Crystal & Space group & Functional & Result \\
\hline
CsKH$_{6}$SeO$_{10}$S & P2$_{1}$/c & ML-r2SCAN & energy of formation -1.33 eV per atom \\
In$_{3}$Ag$_{2}$Sr (100) & C2/m & ML-r2SCAN & surface energy 0.66 J/m² \\